Surrogate-model predictions

Calculations on a cubic Cu₃Au(110)/cubic Fe₄N(111) stack with ML-estimated r2SCAN+rVV10 yield a work of separation of 3.3 J/m^2.